ML estimates for known or invented materials:

Formula, Space group, Method, Result
CrMnPd14, No. 65, ML-PBEsol+SOC, ρ(300 K) 18 μΩ-cm
BiRh2Te3, Pm, ML-r²SCAN, predicted band gap Eg 0.0 eV
MgGaAg2Au3S5, No. 2, ML-HSE06, predicted band gap Eg 1.9 eV
Fe3(BO3)2, Pnnm, ML-r2SCAN and PBEsol+U, ε∞ 4.0